Neural-network predictions for possibly hypothetical materials (not first-principles results)

Sc8PbAs3Se4 in #166 / ML-DFT (r2SCAN) / ε2 at 1.25 eV excluding the intraband (Drude) term 7.2